crystal  space group  case  functional  remark  result
monoclinic Hf5Te3O19  C2, No. 5  -  ML-HSE06  -  estimated bandgap energy 4.09 eV
orthorhombic NiCo2Sn3  Cmmm, No. 65  -  ML-r2SCAN  -  bulk modulus B 116 GPa
orthorhombic Mo2Be3B2  Cmmm, No. 65  -  ML-r2SCAN  -  plasma frequency ω_p 4.93 eV
Sr2Nb5O9 (001) (P4/mmm) on top of In2O3 (100) (Ia-3), lattice match 2  -  -  ML-r2SCAN+rVV10 with HSE06 band edges  this method failed a lab check  n-type SBH -0.49 eV
As2TeS2  P21/c  -  ML-r2SCAN+rVV10  -  effective mass of a hole (m*_h) 0.92 m_e
amorphous Hf64Zr17Ba12Nb7 oxide  -  -  ML-r2SCAN with HSE06's shift  a learned potential made the glass; this method failed a lab check  estimated Tauc-plot optical bandgap 4.78 eV
tetragonal Co3P  P42/n, No. 86  -  ML-r2SCAN  -  plasma frequency ω_p 1.94 eV
glassy aluminum silicon yttrium oxide (Al0.64Si0.32Y0.04O1.66)  -  -  ML-r2SCAN  a learned potential made the glass  formation energy per atom (ΔE_f) -3.08 eV atom⁻¹
Sr3AlN3  P31  Sr on Al's site  ML-HSE06  further charges may be stable  (0/-) acceptor level above the valence band 0.88 eV
(010) orthorhombic MnMoO4 surface  Cmmm, No. 65  from the bulk band edges  ML-HSE06  -  E_vac − E_VBM 6.55 eV
Ca2ZnO3  P-3m1  Li on Zn's site  ML-DD-RSH-CAM  further charges may be stable  (+/0) donor level above the valence band 1.16 eV
Pmc21 InGaN2(110) [wurtzite (10-10)] on P6/mmm YSi2(10-10)  -  -  ML-r2SCAN+rVV10  this method failed a lab check  work of separation (WoS) 2.18 J/m2
orthorhombic Rb3TaPo2S2  Fmm2, No. 42  -  ML-r2SCAN  -  isotopically pure average lattice thermal conductivity at 300 K (r2SCAN, BTE) 0.36 W/m·K
(101) monoclinic GeSO3 surface  Cm, No. 8  from the bulk band edges  ML-r2SCAN+rVV10  -  E_vac − E_VBM 6.55 eV
amorphous B62Hf20Cu18 oxide  -  -  ML-r2SCAN+rVV10  a learned potential made the glass  Young's modulus 66 GPa
GaAs0.4375P0.5625/Al0.4375Ga0.5625As, (001) orientation, at the in-plane lattice constant of Al0.8125Ga0.1875P  -  -  ML-HSE06 + spin-orbit coupling  this method failed a lab check  conduction band offset ΔE_c (positive if lower in the first layer) -0.20 eV
crystalline OsSrN2 on an Al2O3 substrate  -  -  ML-r2SCAN  a learned potential made the glass; this method failed a lab check  gate electrode EWF 3.69 eV
monoclinic Hf9Ti2Pt4Se10O20  C2/c, No. 15  -  ML-r2SCAN and HSE06  -  high-frequency dielectric constant 7.09
TiSi2 contact to GaN (10-10)  -  -  ML-r2SCAN  -  interfacial energy γ 1.19 J/m2
monoclinic Y3Ge2O8Cl  C2/c, No. 15  Y vacancy migration, ion charge: 3, path: the easiest  ML-r2SCAN on a learned potential's paths  -  migration energy 2.33 eV
Al (001)/ZrSi (210) interface  -  -  ML-r2SCAN+rVV10  this method failed a lab check  interfacial cleavage energy 2.33 J/m2
AlAs0.6875P0.3125/Hg0.5Zn0.375Mg0.125S, (001) orientation, at the in-plane lattice constant of GaAs  -  -  ML-HSE06 + spin-orbit coupling  this method failed a lab check  conduction band offset ΔE_c (positive if lower in the first layer) -0.85 eV
CrTaO4  C2/m  -  ML-HSE06  -  high-frequency dielectric constant 4.31
orthorhombic Fe4PdPt  Cmmm, No. 65  -  ML-r2SCAN  -  estimated bandgap energy 0.00 eV
cubic LiTb4Zn6N6  Im-3m, No. 229  -  ML-r2SCAN, quasi-harmonic to first order  -  r²SCAN orientation-averaged coefficient of linear thermal expansion at 300 K 12.2 ppm/K
monoclinic Bi3O4F  P2/c, No. 13  -  ML-r2SCAN+U  -  formation energy per atom -1.54 eV atom⁻¹
CaPtO3 (110) (Cmcm) on GeTe (100) (Fm-3m)  -  -  ML-r2SCAN+rVV10  this method failed a lab check  work of separation (WoS) 1.91 J/m2
glassy tantalum hafnium yttrium oxide (Ta0.56Hf0.25Y0.19O2.185)  -  -  ML-r2SCAN+rVV10  a learned potential made the glass  Young's modulus 109 GPa
orthorhombic PuIBrCl  Imm2, No. 44  -  ML-HSE06  -  estimated bandgap energy 2.78 eV
rhombohedral ZnGa2Rh7W  R-3m, No. 166  Ga vacancy migration, path: the easiest  ML-r2SCAN on a learned potential's paths  -  migration energy 1.88 eV
rhombohedral Ba2MgZnC4O12  R-3, No. 148  Ba self-interstitial, under the most favorable growth conditions for the defect  ML-r2SCAN with HSE06 band edges  further charges may be stable  formation energy with the Fermi level at midgap 6.80 eV
GaAs/In0.5Al0.5As, (110) orientation, at the in-plane lattice constant of GaAs  -  -  ML-HSE06 + spin-orbit coupling  this method failed a lab check  conduction band offset ΔE_c (positive if lower in the first layer) 0.03 eV